# Approximate values from a learned model for real and hypothetical materials (not simulated directly)

| Crystal | Symmetry | Case | Theory | Result |
|---|---|---|---|---|
| LiPbYBr6 | R3 | - | ML-r2SCAN shifted to the HSE06 gap+SOC | νd 15.1 |
| Zr7Ir(P2O7)8 | P1 | - | ML-r2SCAN meta-GGA | volume 14.3 A^3/atom |
| VMnRh | P3m1 | - | ML-r2SCAN meta-GGA | reflectivity at the dip 56.5 % |
| film of SiO2 (100) (I-42d) on CuGaSe2 (110) | - | - | ML-r2SCAN+rVV10 with HSE06 band edges | CBO (SiO2 − CuGaSe2) 2.69 eV |
| C4H4ClKN2O3 | P21/c | - | ML-r2SCAN+rVV10 shifted to the HSE06 gap | photovoltaic efficiency limit of a 0.5 μm film from direct optical transitions 0.0 % |
| Pd5Rh | Cmmm | - | ML-r2SCAN meta-GGA | imaginary part of the dielectric constant due to interband transitions at 1 eV 51.2 |
| Ag2Te3S | Cc | - | ML-r2SCAN+rVV10 | longitudinal acoustic velocity 2.82 km s⁻¹ |
| Fm-3m HgF2(110) on I-42d AgGaTe2(110) | - | - | ML-r2SCAN+rVV10 with HSE06 band edges | CBO (HgF2 − AgGaTe2) -1.12 eV |
| Zn2TeBr3 | P21/c | - | ML-r2SCAN+rVV10 | energy separation to the next conduction band 0.01 eV |
| Sr3S2O9 | Pc | at 300 K | ML-r2SCAN meta-GGA | median group speed of heat-conducting phonon modes 2.30 km s⁻¹ |
| Sr2InFe3Cl2O15 | Cm | - | ML-r2SCAN+U shifted to the HSE06 gap | direct absorption edge (α = 1 μm⁻¹) 3.10 eV |
| Fe2ZnSe4 | Cmmm | - | ML-r2SCAN+rVV10 | energy by which FM order is favored over the best competing order -300 meV per magnetic atom |